Estimated by a model fitted to DFT

Formula; Space group; Case; Theory; Result
4H-SiC; P63mc; Sc on C's site next to vanadium (V, which isn't a vacancy) on Si's site; estimated HSE06; binding energy (isolated defects minus complex) for Sc_{C}^-1 + vanadium_{Si}^0 → (Sc_{C}-vanadium_{Si})^-1 0.97 eV
o-HfO2; Pca21; nearest-neighbour pair of one Cr atom in an interstitial position and the F-on-O substitution; ML-predicted HSE06; pair binding energy (F_O(-1) + Cr_i(-3) → F_O–Cr_i(-4)) 0.79 eV